Output of a DFT surrogate (not simulated directly).

ML-DFT (r2SCAN) run on La2In2Ni3Bi3 (Ibam) finished: ħω_p = 2.80 eV
ML-DFT (r2SCAN) run on BaLa₁₀Mg₂Ga₄Au (Cm) finished: ħω_p = 1.51 eV
ML-DFT (r2SCAN) run on Sr₄InNi₄P₄Rh₇ (Cmcm) finished: ħω_p = 2.40 eV
ML-DFT (r2SCAN) run on Sr3Ni5 (Cmme) finished: ħω_p = 2.31 eV